Surrogate-model predictions

[ML-estimated r2SCAN+rVV10] Mo₃Ga(110) on top of TaN(112̄0) [P6̄2m]: work of separation = 3.63 J/m²